Machine-learning estimates, not calculations

Compound; Space group; System; Method; Remark; Result
cubic indium oxide; -; iron–calcium complex (Fe_In–Ca_In); ML-estimated HSE; -; pair binding energy for Ca_In^-1 + Fe_In^0 → (Ca_In-Fe_In)^-1 (energy cost of separating the pair) 0.11 eV
alpha-alumina; -; oxygen–sulfur complex (O_i–S_O); ML-estimated HSE; -; pair binding energy for S_O^+1 + O_i^0 → (S_O-O_i)^+1 (energy cost of separating the pair) 1.6 eV
ZnSe; F-43m; Be migration by the interstitial mechanism, zinc-blende, charge +2; surrogate r²SCAN; -; migration barrier 0.71 eV
quartz (silica); P3221, no. 154; sodium–copper complex (Na_i–Cu_i); ML-estimated HSE; shallow levels aren't counted; charge-state transition level (+2/0) under the CBM 3.32 eV